Surrogate-model predictions for known or invented materials (not calculations)

With ML-r2SCAN+rVV10 with HSE06 band edges, we obtain for NbGe₂ (101̄0) on a BaO (100) substrate (remark: this method failed a lab check) a φBn of 0.25 eV.
Calculations on Fm-3m ScSb(100) on R-3m CuInO2(11-20) with ML-r2SCAN+rVV10 with HSE06 band edges (remark: this method failed a lab check) yield a φBn of 0.16 eV.
Calculations on P213 CoSi(110) on Pnma PbBi2S4(001) with ML-r2SCAN+rVV10 with HSE06 band edges (remark: this method failed a lab check) yield a φBn of -0.23 eV.
Calculations on Au (110) on a La₂Pd₂O₅ (110) substrate with ML-r2SCAN+rVV10 with HSE06 band edges (remark: this method failed a lab check) yield a φBn of 1.17 eV.
With ML-r2SCAN+rVV10 with HSE06 band edges, we obtain for PdTe₂ (0001) on a Ba₂NF (101̄4) substrate (remark: this method failed a lab check) a φBn of 1.14 eV.
With ML-r2SCAN+rVV10 with HSE06 band edges, we obtain for P-6m2 WC(10-10) on Pmn21 AgCu2PS4(110) (remark: this method failed a lab check) a φBn of 1.74 eV.
With ML-r2SCAN+rVV10 with HSE06 band edges, we obtain for ThN (100) on a Ca₂Ta₂O₇ (110) substrate (remark: this method failed a lab check) a φBn of 0.51 eV.
With ML-r2SCAN+rVV10 with HSE06 band edges, we obtain for BaMoO₃ (100) on a ZrCoBi (110) substrate (remark: this method failed a lab check) a φBn of 0.71 eV.
Calculations on Pd₃B (010) on a hexagonal MoS₂ (0001) substrate with ML-r2SCAN+rVV10 with HSE06 band edges (remark: this method failed a lab check) yield a φBn of 0.52 eV.
Calculations on Pt (111) on a Cu₂SiSe₃ (010) substrate with ML-r2SCAN+rVV10 with HSE06 band edges (remark: this method failed a lab check) yield a φBn of 0.59 eV.
Calculations on Ti₅Si₃ (101̄1) on a SnNb₂O₆ (100) substrate with ML-r2SCAN+rVV10 with HSE06 band edges (remark: this method failed a lab check) yield a φBn of 0.33 eV.
With ML-r2SCAN+rVV10 with HSE06 band edges, we obtain for I-43d Cu15Si4(100) on Fm-3m SrS(100) (remark: this method failed a lab check) a φBn of 1.01 eV.
With ML-r2SCAN+rVV10 with HSE06 band edges, we obtain for MoP (101̄1) on a GaSe (0001) [P6₃/mmc] substrate (remark: this method failed a lab check) a φBn of 0.47 eV.
Calculations on FeNi₃ (100) on a CoAl₂O₄ (100) substrate with ML-r2SCAN+rVV10 with HSE06 band edges (remark: this method failed a lab check) yield a φBn of 2.94 eV.
With ML-r2SCAN+rVV10 with HSE06 band edges, we obtain for Pb (110) on a Cu₂CdSnTe₄ (001) substrate (remark: this method failed a lab check) a φBn of 0.11 eV.
Calculations on FeAl₃Si₂ (001) on an AlGaN₂ (010) [wurtzite (10-10)] substrate, lattice match 2 with ML-r2SCAN+rVV10 with HSE06 band edges (remark: this method failed a lab check) yield a φBn of 1.72 eV.
Calculations on NbC (100) on a GeSb₂Te₄ (0001) substrate with ML-r2SCAN+rVV10 with HSE06 band edges (remark: this method failed a lab check) yield a φBn of -0.24 eV.
Calculations on P42/mnm RuO2(110) on Cm AlGa3N4(010) [wurtzite (11-20)] with ML-r2SCAN+rVV10 with HSE06 band edges (remark: this method failed a lab check) yield a φBn of 2.34 eV.
Calculations on Fe₂B (101) on a triclinic HfZrO₄ (001) [baddeleyite (001)] substrate with ML-r2SCAN+rVV10 with HSE06 band edges (remark: this method failed a lab check) yield a φBn of 1.53 eV.
Calculations on HfB₂ (101̄1) on a LaNbO₄ (010) substrate with ML-r2SCAN+rVV10 with HSE06 band edges (remark: this method failed a lab check) yield a φBn of 0.84 eV.
Calculations on LiPd (101̄1) on a trigonal SiO₂ (101̄0) substrate with ML-r2SCAN+rVV10 with HSE06 band edges (remark: this method failed a lab check) yield a φBn of 3.00 eV.
Calculations on Co₂AlSi₂ (011̄1) on a MgSe₂ (100) substrate with ML-r2SCAN+rVV10 with HSE06 band edges (remark: this method failed a lab check) yield a φBn of 1.73 eV.
With ML-r2SCAN+rVV10 with HSE06 band edges, we obtain for Pt (111) on a ZnSiN₂ (010) substrate (remark: this method failed a lab check) a φBn of 2.72 eV.
With ML-r2SCAN+rVV10 with HSE06 band edges, we obtain for Sc₃InN (110) on a CaTiO₃ (010) substrate (remark: this method failed a lab check) a φBn of 0.19 eV.